Surrogate-model predictions

formula	symmetry	case	theory	result
Si2N2O	-	As_i [0], orthorhombic	ML-estimated r2SCAN	migration enthalpy 0.81 eV
Al2O3	-	Fe interstitial, q = 0, corundum	estimated r2SCAN	activation energy for migration 2.18 eV
C	-	diffusing Ti interstitials with charge +2, diamond-cubic	ML-predicted HSE06	migration barrier 1.94 eV
zinc-blende ZnTe	-	Pt atom at an interstitial site [0]	surrogate HSE06	long-range migration barrier 0.67 eV
LaAlO3	-	Fe on interstitial sites [+3], rhombohedral	ML-predicted HSE06	activation energy for migration 2 eV
orthorhombic YF3	-	interstitially diffusing Br carrying total charge +1	estimated r2SCAN	hopping barrier for long-range diffusion 0.98 eV
fluorite CaF2	-	In interstitial [+3]	ML-r2SCAN	migration barrier 2.26 eV
Y3Al5O12	Ia-3d	O-site S with an adjacent O vacancy carrying total charge 0, garnet	ML-predicted r2SCAN	migration enthalpy 3.61 eV
zinc-blende ZnSe	-	As(i) with charge -1	surrogate r2SCAN	activation energy for migration 0.65 eV
SiC	P63mc	Ti substituting Si and migrating via a Si vacancy [+1], 4H	ML-estimated r2SCAN	rate-limiting migration barrier 5.86 eV
GaN	P63mc	S migration by the interstitial mechanism, wurtzite, charge -2	surrogate r2SCAN	migration barrier 1.32 eV
YOF	-	interstitial Se atoms [+2], rhombohedral	surrogate HSE06	diffusion barrier 1.62 eV
ZrN	Fm-3m	As_Zr with a neighbouring V_Zr, rock-salt	ML-r2SCAN	migration barrier 3.12 eV
HfSiO4	-	S_int in the 0 charge state, zircon-type	surrogate r2SCAN	migration enthalpy 0.49 eV
HfO2	P21/c	migration of interstitial Pd, monoclinic, charge +2	ML-estimated r2SCAN	migration barrier 3.68 eV
Sc2O3	Ia-3	manganese migration by the interstitial mechanism, bixbyite, charge 0	ML-r2SCAN	energy barrier for diffusion (excluding formation) 0.98 eV